Estimates from a network trained on simulations for possibly hypothetical materials (not calculations)

[ML-r2SCAN meta-GGA] Y2AlCrS6 (R3): energy offset ΔE to the next same-spin valence band = 0.062 eV
[ML-r²SCAN+U] NiGeO3 (Pmma): energy offset ΔE to the next same-spin valence band = 0.221 eV
[ML-r2SCAN meta-GGA] CoV2Te2O10 (P-1): energy offset ΔE to the next same-spin valence band = 0.087 eV
[ML-r²SCAN+rVV10] C28H24FeN18 (P-1): energy offset ΔE to the next same-spin valence band = 0.232 eV